At the ML-DFT (r2SCAN) level, amorphous Nb0.51B0.3Co0.19 (remark: a learned potential made the glass) shows a mass density (ρ) of 7.85 g cm⁻³.
According to ML-r2SCAN+rVV10, amorphous Hf68Zr15Sc11Y6 oxide (remark: a learned potential made the glass) has a mass density (ρ) of 8.14 g cm⁻³.
According to ML-r2SCAN+rVV10, amorphous Ge0.7Sc0.3O1.85 (remark: a learned potential made the glass) has a mass density (ρ) of 4.11 g cm⁻³.
According to ML-r2SCAN+rVV10, amorphous Sb0.31Se0.31Ge0.2S0.18 (remark: a learned potential made the glass) has a mass density (ρ) of 4.76 g cm⁻³.